Estimates, from a fitted model

For each compound: ML-estimated band-gap energy [electron-volts]; ML-estimated enthalpy of formation ΔH_f [eV atom⁻¹]; ML-estimated total thermal conductivity [W m⁻¹ K⁻¹]; ML-estimated melting temperature [kelvin]; ML-estimated Debye temperature [kelvins]
CdPd2S3 1.2 -0.47 2.8 1200 240
ZrNCl0.9Br0.1 2.8 -2.1 5.8 1600 300
Y1.98Eu0.02O2S 4.7 -3.7 8.0 2400 460
SrY2F8 10.3 -4.4 2.7 1400 410
InMoSe4Br 1.5 -0.53 1.0 900 160
Hf(TeO4)2 (P2_13) 3.4 -1.8 4.8 1500 400
Cd0.21Hg0.79Te 0.11 -0.22 1.0 940 140
CsTaSe2O7 4.5 -1.8 1.5 1200 250
La0.97Y0.03Mg2VN4 2.4 -1.2 5.4 1900 500
Cs2IrI6 1.4 -0.9 0.59 810 96
CsYbCdS3 2.7 -1.6 1.3 1500 190
SrMgSiSe4 3.2 -1.4 1.1 1300 240
Zn1.1Ga1.8Si0.03Ge0.07O4 4.6 -2.2 7.2 1900 520
Cr3CsO9 1.6 -1.8 1.7 670 220
CdGaSbSe 1.0 -0.43 4.5 1100 220
Tb2Cr0.85MnFe0.15O6 1.5 -3.1 2.6 2100 460
C3FeH9N6 4.0 -0.05 2.7 440 330
Ba0.6HfPb0.4O3 4.0 -3.3 2.3 2300 400
Cs2Zn3S4 4.0 -1.2 1.1 1400 230
Na0.92Li0.08Br (Fm-3m) 6.9 -1.9 1.6 930 220
HgSiTe 0.9 -0.09 5.5 760 150
Cd0.96Hg0.04Se 1.5 -0.71 3.6 1400 180
NaTb0.2Ho0.8Se2 3.0 -1.9 2.1 1700 240
Yb2ZnS4 2.6 -1.8 2.4 1700 260